Q: What does an ML model of a learned potential give for non-crystalline Y–Si–Mg–O (21.5 at.% Y, 13.9 at.% Si, 2.3 at.% Mg and 62.3 at.% O)?
A: The density is 4.17 g/cc.